Estimated by a model fitted to DFT

α-alumina, Ga dopant on an Al site adjacent to a N dopant on an O site / estimated HSE06 (remark: shallow levels aren't counted) / (4+/3+) thermodynamic transition level above the valence band edge 0.11 eV
HfO2 (space group Pca21), S on O's site next to Sr on Hf's site / ML-HSE06 (remark: shallow levels aren't counted) / (2+/0) thermodynamic transition level above the valence band edge 1.93 eV
diamond cubic silicon, substitutional Au impurity adjacent to a substitutional Sn impurity / ML-predicted HSE06 (remark: shallow levels aren't counted) / (0/-) thermodynamic transition level above the valence band edge 0.67 eV
BN (space group F-43m), Zn on B's site next to a vacancy of B / ML-predicted HSE06 (remark: shallow levels aren't counted) / (+/0) thermodynamic transition level above the valence band edge 0.32 eV
4H-silicon carbide, N dopant on a Si site adjacent to a Ti dopant on a Si site / ML-HSE06 (remark: shallow levels aren't counted) / (0/-) thermodynamic transition level above the valence band edge 2.35 eV